{"formula": "Al6Bi4Mo2As3O25", "sg": "P-1", "case": "at T = 300 K", "xc": "ML-DFT (r2SCAN)", "isochoric heat capacity [MJ/(m³ K)]": 2.5}
{"formula": "Au2SeS", "sg": "Cm", "case": "at T = 300 K", "xc": "ML-r2SCAN+rVV10", "isochoric heat capacity [MJ/(m³ K)]": 1.7}
{"formula": "NbSnBi4P3O19", "sg": "P-62m", "case": "at T = 300 K", "xc": "ML-DFT (r2SCAN)", "isochoric heat capacity [MJ/(m³ K)]": 2.3}
{"formula": "K2MnU3O11", "sg": "R-3c", "case": "at T = 300 K", "xc": "ML-r2SCAN+U", "isochoric heat capacity [MJ/(m³ K)]": 2.3}
{"formula": "CdInAsS", "sg": "R3m", "case": "at T = 300 K", "xc": "ML-r2SCAN+rVV10", "isochoric heat capacity [MJ/(m³ K)]": 1.5}
{"formula": "Ca2S2O7", "sg": "Imma", "case": "at T = 300 K", "xc": "ML-DFT (r2SCAN)", "isochoric heat capacity [MJ/(m³ K)]": 2.1}
{"formula": "NiFeO(AsO4)", "sg": "Pnma", "case": "at T = 300 K", "xc": "ML-r2SCAN+U", "isochoric heat capacity [MJ/(m³ K)]": 2.7}
{"formula": "Na2ReSi2TcO12", "sg": "R-3m", "case": "at 300 K", "xc": "ML-r2SCAN+rVV10", "isochoric heat capacity [MJ/(m³ K)]": 2.3}
{"formula": "PdCrWO6", "sg": "P42nm", "case": "at 300 K", "xc": "ML-DFT (r2SCAN)", "isochoric heat capacity [MJ/(m³ K)]": 2.8}
{"formula": "Cu2MgSnTe3S", "sg": "Cm", "case": "at T = 300 K", "xc": "ML-r2SCAN+rVV10", "isochoric heat capacity [MJ/(m³ K)]": 1.5}
{"formula": "ZrBeAg2Te2Se2", "sg": "I-4", "case": "at T = 300 K", "xc": "ML-DFT (r2SCAN)", "isochoric heat capacity [MJ/(m³ K)]": 1.4}
{"formula": "Gd2TlTaO7", "sg": "Imma", "case": "at T = 300 K", "xc": "ML-DFT (r2SCAN)", "isochoric heat capacity [MJ/(m³ K)]": 2.5}
{"formula": "NiAu4S3", "sg": "C2/c", "case": "at T = 300 K", "xc": "ML-DFT (r2SCAN)", "isochoric heat capacity [MJ/(m³ K)]": 1.9}
{"formula": "La3PS3", "sg": "F-43m", "case": "at T = 300 K", "xc": "ML-DFT (r2SCAN)", "isochoric heat capacity [MJ/(m³ K)]": 1.4}
{"formula": "Sr4C2HI", "sg": "R-3m", "case": "at T = 300 K", "xc": "ML-DFT (r2SCAN)", "isochoric heat capacity [MJ/(m³ K)]": 1.3}
{"formula": "HfCd6S7O", "sg": "Fm-3m", "case": "at T = 300 K", "xc": "ML-DFT (r2SCAN)", "isochoric heat capacity [MJ/(m³ K)]": 1.9}
{"formula": "Ca3O2S", "sg": "I4/mmm", "case": "at T = 300 K", "xc": "ML-r2SCAN+rVV10", "isochoric heat capacity [MJ/(m³ K)]": 2.1}
{"formula": "Sn2PoS", "sg": "C2", "case": "at 300 K", "xc": "ML-r2SCAN+rVV10", "isochoric heat capacity [MJ/(m³ K)]": 1.3}
{"formula": "Mg6CdZnO8", "sg": "P4/mmm", "case": "at 300 K", "xc": "ML-DFT (r2SCAN)", "isochoric heat capacity [MJ/(m³ K)]": 3.3}
{"formula": "BeMnSc4S8", "sg": "R3m", "case": "at 300 K", "xc": "ML-DFT (r2SCAN)", "isochoric heat capacity [MJ/(m³ K)]": 1.8}
{"formula": "CoGaSeS", "sg": "I212121", "case": "at 300 K", "xc": "ML-DFT (r2SCAN)", "isochoric heat capacity [MJ/(m³ K)]": 1.9}
{"formula": "LiTm(SO4)2", "sg": "P21/m", "case": "at T = 300 K", "xc": "ML-DFT (r2SCAN)", "isochoric heat capacity [MJ/(m³ K)]": 2.3}
{"formula": "K5ScO4", "sg": "Pmmn", "case": "at T = 300 K", "xc": "ML-DFT (r2SCAN)", "isochoric heat capacity [MJ/(m³ K)]": 1.8}
{"formula": "Li3Ca3Zn3Sb5", "sg": "P2/c", "case": "at T = 300 K", "xc": "ML-r2SCAN+rVV10", "isochoric heat capacity [MJ/(m³ K)]": 1.6}
{"formula": "Mn4P6N12Se", "sg": "I-43m", "case": "at T = 300 K", "xc": "ML-DFT (r2SCAN)", "isochoric heat capacity [MJ/(m³ K)]": 2.0}
{"formula": "SrCr2SnO6", "sg": "R3", "case": "at T = 300 K", "xc": "ML-r2SCAN+U", "isochoric heat capacity [MJ/(m³ K)]": 2.7}
{"formula": "K2LiPO4", "sg": "Cmc21", "case": "at T = 300 K", "xc": "ML-DFT (r2SCAN)", "isochoric heat capacity [MJ/(m³ K)]": 2.1}
{"formula": "Al2Ge3N4", "sg": "P21", "case": "at T = 300 K", "xc": "ML-DFT (r2SCAN)", "isochoric heat capacity [MJ/(m³ K)]": 2.2}
{"formula": "Sc5Cu2Te4Se3O4", "sg": "R-3", "case": "at T = 300 K", "xc": "ML-DFT (r2SCAN)", "isochoric heat capacity [MJ/(m³ K)]": 1.9}
{"formula": "Mg2CO4", "sg": "C2/m", "case": "at T = 300 K", "xc": "ML-DFT (r2SCAN)", "isochoric heat capacity [MJ/(m³ K)]": 2.6}
{"formula": "Sr5Tm6Au2Se3O14", "sg": "P21", "case": "at 300 K", "xc": "ML-DFT (r2SCAN)", "isochoric heat capacity [MJ/(m³ K)]": 2.2}
{"formula": "Ag2BeGeTe4", "sg": "I-4", "case": "at T = 300 K", "xc": "ML-DFT (r2SCAN)", "isochoric heat capacity [MJ/(m³ K)]": 1.4}